# Estimates from a network trained on simulations for possibly hypothetical materials

With ML-r2SCAN, we obtain for the (101) surface of AcAlSi2O7 in P21/c a surface energy per unit area of 1.1 J m⁻².
Calculations on the orthorhombic Se5Sr3Zr (101) surface in Pnma, #62 with ML-r2SCAN yield a surface energy per unit area of 0.5 J m⁻².